Estimates for ideal, clean interfaces

Ti<sub>6</sub>Ge<sub>5</sub>(110)/Nb(100) stack by ML-estimated r²SCAN+rVV10 → interface separation energy 4.15 J/m^2
NbRh<sub>3</sub>(100)/SrZnF<sub>4</sub>(001) stack by ML-estimated r²SCAN+rVV10 (remark: this method failed a lab check: work of separation) → interface separation energy 1.65 J/m^2
Ba<sub>2</sub>PdF<sub>6</sub>(100)/Ba<sub>2</sub>CaWO<sub>6</sub>(001) stack by ML-estimated r²SCAN+rVV10 → interface separation energy 1.35 J/m^2
Pm-3m LaZn(110) on C2/c Bi2Se3O10(100) by ML-estimated r²SCAN+rVV10 (remark: this method failed a lab check: work of separation) → interface separation energy 2.57 J/m^2
Rh<sub>2</sub>O<sub>3</sub>(010)/rhombohedral LaAlO<sub>3</sub>(11-20) stack by ML-estimated r²SCAN+rVV10 → interface separation energy 3.29 J/m^2
Ni<sub>2</sub>Si(001)/MgIn<sub>2</sub>S<sub>4</sub>(100) stack by ML-estimated r²SCAN+rVV10 (remark: this method failed a lab check: work of separation) → interface separation energy 1.44 J/m^2
Cr(110)/K<sub>2</sub>S<sub>3</sub>(100) stack by ML-estimated r²SCAN+rVV10 (remark: this method failed a lab check: work of separation) → interface separation energy 2.64 J/m^2
YSF(10-10)/KHoS<sub>2</sub>(10-14) stack by ML-estimated r²SCAN+rVV10 → interface separation energy 0.55 J/m^2
Pm-3n V3Si(100) on Fm-3m LaS(100) by ML-estimated r²SCAN+rVV10 → interface separation energy 1.9 J/m^2
TmAu(100)/InGaN<sub>2</sub>(010) [wurtzite (10-10)] stack by ML-estimated r²SCAN+rVV10 (remark: this method failed a lab check: work of separation) → interface separation energy 3.21 J/m^2
P21/c Ag2SiS3(001) on P4/nmm BaHBr(001) by ML-estimated r²SCAN+rVV10 → interface separation energy 0.46 J/m^2
Fm-3m Th(100) on Pbca HfO2(010) by ML-estimated r²SCAN+rVV10 (remark: this method failed a lab check: work of separation) → interface separation energy 2.59 J/m^2
Nb<sub>3</sub>B<sub>2</sub>(110)/SiO<sub>2</sub>(101) (P4<sub>1</sub>2<sub>1</sub>2) stack by ML-estimated r²SCAN+rVV10 (remark: this method failed a lab check: work of separation) → interface separation energy 2.89 J/m^2
Pm-3m YMg(100) on Pnma NiSi(111) by ML-estimated r²SCAN+rVV10 → interface separation energy 3.36 J/m^2
ZrTe(11-20)/Cd(10-11) stack by ML-estimated r²SCAN+rVV10 → interface separation energy 1.34 J/m^2
ErMg(100)/Hf<sub>5</sub>Ge<sub>3</sub>(10-10) stack by ML-estimated r²SCAN+rVV10 → interface separation energy 2.93 J/m^2
TiAl(101)/Co<sub>2</sub>B(101) stack by ML-estimated r²SCAN+rVV10 → interface separation energy 4.76 J/m^2
K(100)/Cr<sub>3</sub>C(011) stack by ML-estimated r²SCAN+rVV10 → interface separation energy 0.97 J/m^2
Fddd TiSi2(111) on Pm-3m NbIr3(100) by ML-estimated r²SCAN+rVV10 → interface separation energy 5.04 J/m^2
SrO(100)/CaTiO<sub>3</sub>(001) stack by ML-estimated r²SCAN+rVV10 → interface separation energy 0.69 J/m^2
SiTe<sub>2</sub>(0001)/Pd<sub>2</sub>Si(0001) stack by ML-estimated r²SCAN+rVV10 → interface separation energy 1.36 J/m^2
ZrB<sub>2</sub>(0001)/Ir(100) stack by ML-estimated r²SCAN+rVV10 → interface separation energy 6.91 J/m^2
Zr(10-11)/K<sub>3</sub>Sb(0001) stack by ML-estimated r²SCAN+rVV10 (remark: this method failed a lab check: work of separation) → interface separation energy 0.87 J/m^2
SnO(001)/Bi<sub>2</sub>Te<sub>3</sub>(0001) stack by ML-estimated r²SCAN+rVV10 → interface separation energy 0.26 J/m^2